A fitted model's guesses for possibly hypothetical materials (not simulated directly)

InCdSbSe [Cm, No. 8] / ML-r²SCAN+rVV10 (remark: without LO-TO splitting) / highest phonon wavenumber at q = 0 (without LO–TO splitting): 194 cm-1
Ti6Cr5Sb3O28 [P21/c] / ML-r²SCAN (remark: without LO-TO splitting) / highest phonon wavenumber at q = 0 (without LO–TO splitting): 813 cm-1
Ca₆ZnMnZr₈O₂₄ [Pc, No. 7] / ML-r²SCAN (remark: without LO-TO splitting) / highest phonon wavenumber at q = 0 (without LO–TO splitting): 738 cm-1
Sn₄MgSeS₄ [C2/m, No. 12] / ML-r²SCAN+rVV10 (remark: without LO-TO splitting) / highest phonon wavenumber at q = 0 (without LO–TO splitting): 268 cm-1
Pt3Ge2S8 [P-3m1] / ML-r²SCAN+rVV10 (remark: without LO-TO splitting) / highest phonon wavenumber at q = 0 (without LO–TO splitting): 435 cm-1
Sr₃GaRhO₆ [F4̄3m, No. 216] / ML-r²SCAN+U (remark: without LO-TO splitting) / highest phonon wavenumber at q = 0 (without LO–TO splitting): 652 cm-1
ZnNi₄O₈ [Cm, No. 8] / ML-r²SCAN+U (remark: without LO-TO splitting) / highest phonon wavenumber at q = 0 (without LO–TO splitting): 695 cm-1
Ba₂GeAs₂ [P2₁/c, No. 14] / ML-HSEsol (remark: without LO-TO splitting) / highest phonon wavenumber at q = 0 (without LO–TO splitting): 280 cm-1